Properties predicted by machine learning (not first-principles results).

Rb$_2$KZnF$_6$ (I4/m) by ML-HSE06 hybrid DFT → predicted energy band gap 0.12 eV
amorphous Sn62Ga18Si14Al6 oxide by ML-r2SCAN+rVV10 (remark: a learned potential made the glass) → E$_{form}$ -2.00 eV/atom
RbF(100) (Fm$\bar{3}$m)/LaYO$_3$(001) (Pnma) heterojunction, coincidence cell 2 by ML-r2SCAN+rVV10 with HSE06 band edges → valence band discontinuity ΔE$_v$ (positive if higher in the film) -3.65 eV
largely disordered Y$_3$Mo/amorphous Al$_2$O$_3$ by ML-r2SCAN meta-GGA (remark: a learned potential made the glass) → unrelaxed W$_{ad}$ 4.29 J/m2